Machine-learning estimates, not calculations

ML-predicted HSE06 run on monoclinic ZrO2 (P21/c, monoclinic), complex formed by a silicon-on-oxygen substitution and an oxygen self-interstitial (remark: shallow levels aren't counted) finished: transition level (6+/4+) above E_v = 1.03 eV